Q: What does ML-r2SCAN give for YZn on GaP(001)?
A: The interfacial energy is -1.33 J m⁻².

Task: estimate the ML-r2SCAN result for the interface between PtGe and Ge(110).
Answer: interfacial energy 0.70 J m⁻²